Estimated by a model fitted to DFT

monoclinic HfO2 (P21/c), Se on O's site next to interstitial H by ML-estimated HSE → binding energy E$_b$ for Se$_{O}^{••••}$ + H$_{i}^{•}$ → (Se$_{O}$–H$_{i}$)$^{•••••}$ (energy cost of separating the pair) -0.55 eV
beta-gallium sesquioxide, Sc$_{Ga}$–P$_{O}$ center by ML-estimated HSE → binding energy E$_b$ for P$_{O}^{•••••}$ + Sc$_{Ga}^{×}$ → (P$_{O}$–Sc$_{Ga}$)$^{•••••}$ (energy cost of separating the pair) -0.1 eV